# Properties predicted by machine learning for known or invented materials (not simulated directly)

[ML-BEEF-vdW, on RPBE's structures] CPSb₂Zr₄ (011̄3) surface [No. 164]: BEEF-vdW adsorption energy of CO = -1.54 eV
[ML-RPBE] PtAl3 [Cmcm], (131) surface: carbon adsorption energy calculated with the RPBE functional = 2.71 eV
[ML-r²SCAN] Sc2La4O9 [C2/m], (100) surface: O adsorption energy (r2SCAN) = 1.71 eV
[ML-r²SCAN] Cu6GeSi [Fm-3m], (110) surface: N adsorption energy (r2SCAN) = 0.58 eV
[ML-RPBE] ruthenium niobium oxide Ru₂NbO₆ [No. 12], (110) surface plane: hydrogen adsorption energy calculated with the RPBE functional = -0.67 eV
[ML-RPBE] Rb3Cu2F7 [I4/mmm], (001) surface: hydrogen adsorption energy calculated with the RPBE functional = 0.04 eV
[an ML model of the study of adsorption in HSE06+D4 (starting from r2SCAN's structures)] FeCo₄Be₅ intermetallic [No. 123], (001) surface plane: ΔE_ads of H (HSE06-D4) = -0.82 eV
[ML-r²SCAN] MgRu intermetallic [No. 221], (111) surface plane: O adsorption energy (r2SCAN) = -1.22 eV
[ML-RPBE] V₂WMo₂ intermetallic [No. 166], (0001) surface plane: hydrogen adsorption energy calculated with the RPBE functional = -0.66 eV
[ML-r²SCAN] rubidium silver telluride RbAgTe [No. 51], (111) surface plane: r²SCAN adsorption energy of CO = -0.29 eV
[an ML model of the study of adsorption in HSE06 (starting from r2SCAN's structures)] Mo5Si2 [P2], (110) surface: E_ads(H) from HSE06 = -0.97 eV
[ML-RPBE] Cd₁₆Mg₈MnSe₃₂Zn₇ (100) surface [No. 82]: oxygen adsorption energy calculated with the RPBE functional = 1.32 eV